Estimated by a model fitted to DFT

We ran surrogate HSE06 on the Mg_Si-Zn_C pair in 4H-SiC and found that its binding energy (positive if they attract) (between neutral defects) is 2.33 eV.